Task: estimate the ML-r2SCAN+rVV10 result for Sr2CaHf2ZrS9 (C2/c).
Answer: estimated energy band gap 1.71 eV

Task: estimate the ML-r2SCAN+rVV10 result for Cs3RaGe2Te3MoSe5 (R-3m).
Answer: estimated energy band gap 0.92 eV

Task: estimate the ML-PBE0 result for Sr4Al6MoO16 (I-4m2) (remark: without LO-TO splitting).
Answer: highest-frequency Γ mode without LO–TO splitting 988 cm-1

Q: What does ML-DFT-r2SCAN give for Au4Mg2Ga (P-1)?
A: The plasma frequency is 5.98 eV.